Machine-learning estimates for materials that may not exist.

- Al₂Cr₃Fe₃Ni₂₄ in R3m: ML-DFT-r2SCAN imaginary part of the interband dielectric function at 1.5 eV 42.5
- Y₂InCu₃ in P3̄m1: ML-DFT-r2SCAN imaginary part of the interband dielectric function at 1.5 eV 17.9
- Ba₂GaNi₃BiPd₃ in I4/mmm: ML-DFT-r2SCAN imaginary part of the interband dielectric function at 1.5 eV 19.9
- Ti₂AuGa₃ in Imm2: ML-DFT-r2SCAN imaginary part of the interband dielectric function at 1.5 eV 24.9
- Hf2Co3Si in P63/mmc: ML-DFT-r2SCAN imaginary part of the interband dielectric function at 1.5 eV 30.9
- Ca₃Nb₄O₁₂ in Im3̄: ML-DFT-r2SCAN imaginary part of the interband dielectric function at 1.5 eV 0.234
- ZrTa₂ in Cmmm: ML-DFT-r2SCAN imaginary part of the interband dielectric function at 1.5 eV 19.7
- MgNi₃Sn₂ in P6₃/mmc: ML-DFT-r2SCAN imaginary part of the interband dielectric function at 1.5 eV 17.5